Estimated by a model fitted to DFT

Formula & Symmetry & Case & Functional & Migration barrier [eV] \\
\hline
InGaAs2 & P-4m2 & Fe migration by the interstitial mechanism, ordered zinc-blende, charge +3 & ML-predicted HSE06 hybrid DFT & 0.81 \\
rock salt zirconium mononitride & #225 & nitrogen-vacancy-assisted migration of nitrogen-site palladium & surrogate r2SCAN meta-GGA & 3.61 \\
Y2O3 & Ia-3 & Au migration by the interstitial mechanism, bixbyite, charge +3 & ML-predicted r2SCAN meta-GGA & 1.6 \\
HfO2 & Pca21 & Ti migration by the interstitial mechanism, polar orthorhombic, charge +3 & estimated HSE06 hybrid DFT & 2.88 \\
zinc blende gallium(III) phosphide & #216 & interstitial platinum diffusion, q = +1 & estimated HSE06 hybrid DFT & 0.64 \\
bulk 2H-tungsten diselenide & #194 & interstitial gold diffusion, q = +1 & ML-estimated r2SCAN meta-GGA & 0.86 \\
4H-silicon carbide & #186 & silicon-vacancy-assisted migration of silicon-site vanadium, q = +1 & ML-predicted r2SCAN meta-GGA & 5.53 \\
zinc blende ZnS & #216 & interstitial beryllium diffusion, q = 0 & surrogate r2SCAN meta-GGA & 0.86 \\
ZrO2 & P21/c & Mo migration by the interstitial mechanism, monoclinic, charge +3 & estimated r2SCAN meta-GGA & 2.51 \\
MgO & Fm-3m & Mn migration by the vacancy mechanism, rock-salt, on Mg's site, paired with a vacancy of Mg, charge -2 & ML-predicted HSE06 hybrid DFT & 1.98 \\
zircon-type hafnium orthosilicate & #141 & interstitial titanium diffusion, q = 0 & ML-predicted r2SCAN meta-GGA & 0.61 \\
zinc blende aluminum arsenide & #216 & interstitial bromine diffusion, q = +3 & ML-predicted r2SCAN meta-GGA & 1.61 \\